# Values estimated by a neural network

When the ScAu/ZnO (000-1) interface is calculated with ML-r2SCAN with HSE06 band edges (remark: this method failed a lab check), the Schottky barrier height for electrons is -0.1 eV.